Estimates for ideal, clean interfaces

R-3m copper gallium oxide (01-12) deposited on P6$_{3}$/mmc YCuO$_{2}$(11-22) by surrogate r2SCAN+rVV10 → W$_{sep}$ 1.2 J/m2
Pm-3m MgPd(100) on Pca21 PtGeSe(100) by surrogate r2SCAN+rVV10 (remark: this method failed a lab check: work of separation) → W$_{sep}$ 2.2 J/m2